BaPdInSb (Cmcm) / ML-r2SCAN+rVV10 / reflectance (633 nm): 50.9 %